Machine-learning estimates

Compound	Space group	Theory	Result
CsAl3Sb2Te5Se3	P-1	ML-r²SCAN	mean lattice thermal conductivity with one isotope of each element at 300 K by the Boltzmann equation in r2SCAN 0.44 W/(m K)
NaIO4	I41/a	ML-HSE	estimated band gap 4.00 eV